Surrogate-model predictions

crystal & method & remark & W_sep [J/m^2] \\
\hline
Fm-3m LiF(100) on Immm RbO(001) & ML-r2SCAN+rVV10 & - & 0.2 \\
CuPd(110) on a niobium monoxide-structured NbO(110) substrate & ML-r2SCAN+rVV10 & this method has passed no lab check, and failed one on pairs that react & 3.1 \\
P3̄1c Ti₆O(101̄0) covered by Pnma CoB(001) & ML-r2SCAN+rVV10 & - & 5.7 \\
Fd-3m C(110) on R-3m CuGaO2(01-12) & ML-r2SCAN+rVV10 & - & 1.8 \\
Na(110) on a TiO2-ended cubic perovskite-structured BaTiO₃(001) substrate & ML-r2SCAN+rVV10 & this method failed a lab check: a work of adhesion's change between two substrates & 1.5 \\
Pm3̄m CoGa(110) covered by P6₃/mmc Tb(101̄1) & ML-r2SCAN+rVV10 & - & 3 \\
Immm Ti3B4(001) on P3221 SiO2(10-10) & ML-r2SCAN+rVV10 & this method failed a lab check: work of separation & 3.4 \\
Fm-3m Co2FeSi(111) on Cmcm Pd3Te2(110) & ML-r2SCAN+rVV10 & - & 3.3 \\
I4/mmm Gd₂BiO₂(001) covered by P6/mmm NdGa₂(101̄2) & ML-r2SCAN+rVV10 & - & 2.4 \\
Fd3̄m CoCr₂O₄(110) covered by Pm3̄m Ti₃InN(110) & ML-r2SCAN+rVV10 & this method failed a lab check: work of separation & 4 \\
Pbcm TlF(100) covered by R3̄ BaSnF₆(101̄0) & ML-r2SCAN+rVV10 & - & 0.2 \\
Immm Nb₃B₄(001) covered by Pm3̄m VIr₃(110) & ML-r2SCAN+rVV10 & - & 5.1 \\
P4mm PbTiO₃(100) covered by Fd3̄m LaRu₂(110) & ML-r2SCAN+rVV10 & this method failed a lab check: work of separation & 2.2 \\
CuAu(101) on a Fe2P-structured Pd₂Si(101̄1) substrate & ML-r2SCAN+rVV10 & this method has passed no lab check, and failed one on pairs that react & 2.4 \\
Fm3̄m YP(100) covered by Fm3̄m Au(110) & ML-r2SCAN+rVV10 & - & 1.6 \\
Pnma ScAlO₃(001) covered by Cmcm HfSi₂(001) & ML-r2SCAN+rVV10 & this method failed a lab check: work of separation & 1.3 \\
Pnna SnWO₄(010) covered by Fd3̄m HfMo₂(110) & ML-r2SCAN+rVV10 & this method failed a lab check: work of separation & 2.3 \\
Fd3̄m ScNi₂(111) covered by P6₃/mmc Sr(0001) & ML-r2SCAN+rVV10 & - & 2.3 \\
I4̄2d CuInS₂(101) covered by Pm3̄m ScAl₃(110) & ML-r2SCAN+rVV10 & this method failed a lab check: work of separation & 1.7 \\
P63/mmc Ru(10-11) on Fm-3m MgS(100) & ML-r2SCAN+rVV10 & this method failed a lab check: work of separation & 1.7 \\
Au(001) on a rock salt-structured LiF(110) substrate & ML-r2SCAN+rVV10 & this method failed a lab check: a work of adhesion's change between two substrates & 0.5 \\
Cmcm YGe₃(010) covered by P3̄m1 Ag₂F(011̄1) & ML-r2SCAN+rVV10 & - & 2.9 \\
Pmmn Cu₃Al(001) covered by Cmcm NiB(111) & ML-r2SCAN+rVV10 & - & 2.8 \\
P63/mcm Ti5Si3(10-10) on F-43m CuI(110) & ML-r2SCAN+rVV10 & this method failed a lab check: work of separation & 2 \\